{"compound": "C₂₈H₁₂F₄I₂Nb₂", "space_group": "P-1, No. 2", "method": "ML-r2SCAN+rVV10", "hole mass [m_e]": 4.3}
{"compound": "a-Zn₂₆.₄Ga₈.₃W₆.₆O₅₈.₇", "method": "ML-DFT (r2SCAN)", "remark": "a learned potential made the glass", "static dielectric constant": 13.1}
{"compound": "Co₃Y₄C₅", "space_group": "C2/m, No. 12", "method": "ML-DFT (r2SCAN)", "bulk modulus [GPa]": 118}
{"compound": "Rb2Mn3Ag2Br3F12", "space_group": "P312", "method": "ML-r2SCAN+U+rVV10", "energy of formation [eV per atom]": -2.19}
{"compound": "NbCuCa₂O₆", "space_group": "P2₁/c, No. 14", "system": "(001) facet", "method": "ML-DFT (r2SCAN)", "ionization potential [eV]": 5.14}
{"compound": "W₃Nb", "space_group": "P4/mmm, No. 123", "method": "ML-DFT (r2SCAN)", "plasma frequency [eV]": 6.93}
{"compound": "Hf₂BAsO₈", "space_group": "C2, No. 5", "system": "(31-1) facet", "method": "ML-DFT (r2SCAN)", "ionization potential [eV]": 7.33}
{"compound": "Hf₂ErP₂", "space_group": "I4/mmm, No. 139", "method": "ML-DFT (r2SCAN)", "energy of formation [eV per atom]": -1.24}
{"compound": "Zn₂O", "space_group": "Pbcn, No. 60", "system": "(010) facet", "method": "ML-DFT (r2SCAN)", "work function [eV]": 4.27}
{"compound": "crystalline MoTaC₂–HfSiO₄ interface", "method": "ML-DFT (r2SCAN)", "remark": "a learned potential made the glass", "unrelaxed work of separation [J/m²]": 1.02}
{"compound": "Er₄Ni₃B₁₂Rh₃", "space_group": "Pmmn, No. 59", "system": "(010) facet", "method": "ML-DFT (r2SCAN)", "surface energy [J/m²]": 2.30}
{"compound": "PdGeO4", "space_group": "C2/m", "system": "I on O's site", "method": "ML-DD-RSH-CAM", "remark": "further charges may be stable", "transition level above valence band (+1/0) [eV]": 2.72}
{"compound": "In0.625Ga0.375P/AlAs on In0.3125Ga0.6875As(001)", "method": "ML-HSE06 + SOC", "remark": "this method failed a lab check", "hole barrier from the first layer into the second [eV]": 0.07}
{"compound": "RbSbS₂", "space_group": "P-1, No. 2", "system": "Si_{Sb}, at the allowed chemical potentials that minimize its formation energy", "method": "ML-r2SCAN+rVV10 with HSE06 band edges", "remark": "further charges may be stable", "formation energy with Fermi level in mid gap [eV]": 1.24}
{"compound": "Zn₃Cd–SiO₂ interface", "method": "ML-DFT (r2SCAN)", "remark": "a learned potential made the glass; this method failed a lab check", "effective work function [eV]": 3.96}
{"compound": "monolayer ZrS3 on Au(111)", "method": "ML-r2SCAN+rVV10", "unrelaxed work of separation [J/m²]": 0.53}